Machine-learning estimates for known or invented materials (not calculations):

According to ML-r2SCAN meta-GGA, Ba$_{2}$Rh$_{2}$Zn in C2/c has a bulk elastic modulus of 53 GPa. According to ML-r2SCAN+rVV10, the (01$\bar{1}$) surface of Rb$_{9}$Ag$_{3}$I$_{2}$Br$_{6}$O$_{2}$ in P$\bar{1}$ has an ionization potential (IP) of 4.20 eV. At the ML-r2SCAN meta-GGA level, a neutral Pt vacancy in SrMg2Pt3 in P6/mmm (Pt-rich) shows a ΔE$_{f}$ of 2.13 eV. According to ML-HSE06 hybrid DFT, As vacancy in Li3Cu3Re6As8 in R-3 (remark: further charges may be stable) has a trap level E$_{t}$ − E$_{v}$ (+/0) of 0.44 eV. According to ML-r2SCAN meta-GGA, the (10$\bar{1}$1) surface of Co$_{3}$Rh$_{2}$Pd$_{4}$ in R$\bar{3}$m has a ΔE_O* (r2SCAN) of 0.32 eV. According to ML-HSE06 hybrid DFT, Sc$_{9}$FeIr$_{5}$Pd$_{3}$ in Immm has a predicted band gap of 0.00 eV. According to ML-r2SCAN+rVV10, CsGaO$_{2}$ in Pbca (temperature: 300) has an isotopically pure average lattice thermal conductivity at 300 K (r2SCAN, BTE) of 1.20 W/(m K). At the ML-r2SCAN+rVV10 level, amorphous Ga$_{2}$O$_{3}$-SiO$_{2}$-ZnO (33.8 mol% ZnO and 25 mol% Ga$_{2}$O$_{3}$, balance SiO$_{2}$) (remark: a learned potential made the glass) shows a Young's modulus of elasticity of 83 GPa. According to ML-HSE06 hybrid DFT, Mg$_{2}$PdPtS$_{4}$ in P2/m has a predicted band gap of 0.05 eV. At the ML-r2SCAN meta-GGA level, a neutral O monovacancy (V$_{\mathrm{O}}$) in ordered W$_{0.875}$Mo$_{0.125}$O$_{3}$ in P1 (in the oxygen-rich limit) shows a ΔE$_{f}$ of 2.61 eV. According to ML-r2SCAN+rVV10, Na3InCr2S6 in C2/m has a modulus of elasticity in shear of 40.0 GPa. At the ML-HSE06 hybrid DFT level, amorphous Al$_{2}$O$_{3}$-GeO$_{2}$-MgO (26.6 mol% Al$_{2}$O$_{3}$ and 22.8 mol% MgO, balance GeO$_{2}$) (remark: a learned potential made the glass) shows a predicted electronic gap counting tail states of 4.74 eV. According to ML-r2SCAN+rVV10, hexagonal Co (10$\bar{1}$0) on SrIn$_{2}$O$_{4}$ (001) (remark: this method failed a lab check) has a work of separation (WoS) of 1.86 J m⁻². According to ML-r2SCAN and HSE06, Mg$_{3}$Al$_{2}$Ge$_{3}$P$_{8}$ in P$\bar{4}$ has a static dielectric constant ε$_{0}$ of 9.9. At the ML-r2SCAN meta-GGA level, ordered Hf$_{0.75}$Ti$_{0.25}$C in R$\bar{3}$m shows a modulus of elasticity in shear of 189 GPa. According to an ML model of a dielectric-dependent hybrid with spin–orbit coupling, the β-Al$_{0.5}$In$_{0.5}$GaO$_{3}$–β-Al$_{1.5}$In$_{0.25}$Ga$_{0.25}$O$_{3}$ heterointerface, coherently strained to (010)-oriented β-Ga$_{2}$O$_{3}$ (remark: this method failed a lab check) has a conduction-band edge of β-Al$_{1.5}$In$_{0.25}$Ga$_{0.25}$O$_{3}$ above that of β-Al$_{0.5}$In$_{0.5}$GaO$_{3}$ of 1.10 eV.